Estimates for ideal, clean interfaces

Q: What does ML-predicted r2SCAN+rVV10 give for a film of P63/mmc Tm(10-11) on Pmmn RuB2(110)?
A: The work of separation is 4.2 J/m².

Task: estimate the ML-predicted r2SCAN+rVV10 result for a film of Fm-3m ZrN(100) on Cmc21 Cs2Se3(010) (remark: this method failed a lab check: work of separation).
Answer: work of separation 0.9 J/m²

Task: estimate the ML-predicted r2SCAN+rVV10 result for a film of P63/mmc ZrNi3(10-10) on F-43m GaP(100) (remark: this method failed a lab check: work of separation).
Answer: work of separation 3 J/m²

Task: estimate the ML-predicted r2SCAN+rVV10 result for a film of R32 Ni3S2(01-12) on Fm-3m Rb2PbCl6(110) (remark: this method failed a lab check: work of separation).
Answer: work of separation 0.9 J/m²